These calculated values have been blurred a little, so none is exact

monoclinic HfO2 (space group P21/c), S atom occupying an O site beside C replacing an O atom / approximate HSE06 (remark: C_O–S_O(+6) may not be converged; C_O–S_O(+4) may not be converged; a level of C_O–S_O may be missing) / +6/+4 level, VBM-referenced: 2.31 eV